## Pd(001) on B-ended AlB2(0001) (aluminium diboride structure)
ML-r²SCAN+rVV10 results
remark: this method failed a lab check
work of adhesion W_ad (at most 2γ_metal): 4.3 J m-2

## strontium(111) deposited on MoSi-ended W5Si3-structured pentamolybdenum trisilicide (110)
ML-r²SCAN+rVV10 results
remark: this method failed a lab check
work of adhesion W_ad (at most 2γ_metal): 0.9 J m-2

## platinum(111) deposited on monoclinic tungsten trioxide-structured tungsten trioxide (010)
ML-r²SCAN+rVV10 results
remark: this method failed a lab check
work of adhesion W_ad (at most 2γ_metal): 0.6 J m-2

## Cu(001) on CaF2(110) (fluorite structure)
ML-r²SCAN+rVV10 results
remark: this method failed a lab check
work of adhesion W_ad (at most 2γ_metal): 0.5 J m-2

## strontium(111) deposited on fluorite-structured cadmium fluoride (111)
ML-r²SCAN+rVV10 results
remark: this method failed a lab check
work of adhesion W_ad (at most 2γ_metal): 0.9 J m-2

## scandium trialuminide (111) deposited on tantalum nitride (11−20) (ε-TaN type)
ML-r²SCAN+rVV10 results
remark: this method failed a lab check
work of adhesion W_ad (at most 2γ_metal): 2.2 J m-2

## rhenium(0001) deposited on fluorite-structured strontium fluoride (111)
ML-r²SCAN+rVV10 results
remark: this method failed a lab check
work of adhesion W_ad (at most 2γ_metal): 0.5 J m-2

## CuZn(110) deposited on litharge-structured tin monoxide (001)
ML-r²SCAN+rVV10 results
remark: this method failed a lab check
work of adhesion W_ad (at most 2γ_metal): 0.9 J m-2

## Tl(0001) on LaAlO3(10−14) (rhombohedral perovskite structure)
ML-r²SCAN+rVV10 results
remark: this method failed a lab check
work of adhesion W_ad (at most 2γ_metal): 0.6 J m-2

## cobalt(0001) deposited on silicon carbide (10−10) (4H type)
ML-r²SCAN+rVV10 results
remark: this method failed a lab check
work of adhesion W_ad (at most 2γ_metal): 3.4 J m-2

## Nb(110) on TaN(001) (rock salt structure)
ML-r²SCAN+rVV10 results
remark: this method failed a lab check
work of adhesion W_ad (at most 2γ_metal): 3.4 J m-2

## In(101) on O-ended PdCoO2(0001) (delafossite structure)
ML-r²SCAN+rVV10 results
remark: this method failed a lab check
work of adhesion W_ad (at most 2γ_metal): 1.1 J m-2

## thallium(0001) deposited on rock salt-structured barium oxide (110)
ML-r²SCAN+rVV10 results
remark: this method failed a lab check
work of adhesion W_ad (at most 2γ_metal): 0.8 J m-2

## CuPd(110) deposited on anti-rutile-structured dititanium nitride (101)
ML-r²SCAN+rVV10 results
remark: this method failed a lab check
work of adhesion W_ad (at most 2γ_metal): 3.3 J m-2

## Ca(111) on MoSi2(101) (molybdenum disilicide structure)
ML-r²SCAN+rVV10 results
remark: this method failed a lab check
work of adhesion W_ad (at most 2γ_metal): 1.1 J m-2

## titanium nitride (001) deposited on wolframite-structured magnesium tungstate (010)
ML-r²SCAN+rVV10 results
remark: this method failed a lab check
work of adhesion W_ad (at most 2γ_metal): 0.8 J m-2

## cerium(001) deposited on orthorhombic perovskite-structured lanthanum scandate (100)
ML-r²SCAN+rVV10 results
remark: this method failed a lab check
work of adhesion W_ad (at most 2γ_metal): 1.7 J m-2

## sodium(110) deposited on orthorhombic perovskite-structured lanthanum indate (010)
ML-r²SCAN+rVV10 results
remark: this method failed a lab check
work of adhesion W_ad (at most 2γ_metal): 0.6 J m-2

## Pt3Sn(111) on Li-ended LiAlO2(101) (γ-LiAlO2 structure)
ML-r²SCAN+rVV10 results
remark: this method failed a lab check
work of adhesion W_ad (at most 2γ_metal): 0.8 J m-2

## AgMg(110) deposited on B-type pentoxide-structured niobium pentoxide (111)
ML-r²SCAN+rVV10 results
remark: this method failed a lab check
work of adhesion W_ad (at most 2γ_metal): 1.2 J m-2

## ruthenium(0001) deposited on orthorhombic perovskite-structured lanthanum scandate (001)
ML-r²SCAN+rVV10 results
remark: this method failed a lab check
work of adhesion W_ad (at most 2γ_metal): 1.7 J m-2

## palladium(111) deposited on B-type pentoxide-structured tantalum pentoxide (100)
ML-r²SCAN+rVV10 results
remark: this method failed a lab check
work of adhesion W_ad (at most 2γ_metal): 1.0 J m-2

## osmium(0001) deposited on TiO2-ended cubic perovskite-structured strontium titanate (001)
ML-r²SCAN+rVV10 results
remark: this method failed a lab check
work of adhesion W_ad (at most 2γ_metal): 1.7 J m-2

## chromium(110) deposited on MoN-ended δ-MoN-structured molybdenum mononitride (11−20)
ML-r²SCAN+rVV10 results
remark: this method failed a lab check
work of adhesion W_ad (at most 2γ_metal): 4.0 J m-2